Surrogate-model predictions

Compound, Symmetry, System, Functional, Migration barrier [eV]
cubic silicon carbide (SiC), "F-43m, No. 216", "ruthenium–vacancy pair moving on the carbon sublattice, 3C, net charge 0", ML-estimated HSE06, 5.41
TiO2, P42/mnm, "Ge migration by the interstitial mechanism, rutile, charge +2", estimated HSE06, 0.8